Approximate values from a learned model for known or invented materials:

Zn4Au2ClN (P-3m1) / ML-DFT-r2SCAN / lowest plasma frequency: 1.81 eV
La6Y3Ge2PAu3 (P3121) / ML-r2SCAN+rVV10 / lowest plasma frequency: 1.24 eV
ZrZn2Bi (P4/mmm) / ML-DFT-r2SCAN / lowest plasma frequency: 4.95 eV
Y6AlHf2 (P4mm) / ML-DFT-r2SCAN / lowest plasma frequency: 1.03 eV
La3Mn3Ga2 intermetallic (Cmcm) / ML-DFT-r2SCAN / lowest plasma frequency: 1.18 eV
Rh3Pd2Be3 intermetallic (P4/mmm) / ML-DFT-r2SCAN / lowest plasma frequency: 4.63 eV
MgScPt2 intermetallic (P4/mmm) / ML-DFT-r2SCAN / lowest plasma frequency: 5.62 eV
LuZrMnCr2As3Rh2 (R3m) / ML-DFT-r2SCAN / lowest plasma frequency: 1.22 eV
NiCr2GeSi (C2/m) / ML-DFT-r2SCAN / lowest plasma frequency: 1.23 eV
Sr2InGe (strontium indium germanide) (Amm2) / ML-DFT-r2SCAN / lowest plasma frequency: 0.95 eV
La6Sb5 (lanthanum antimonide) (C2/m) / ML-r2SCAN+rVV10 / lowest plasma frequency: 2.02 eV
Ba12Ni5In (Immm) / ML-DFT-r2SCAN / lowest plasma frequency: 1.27 eV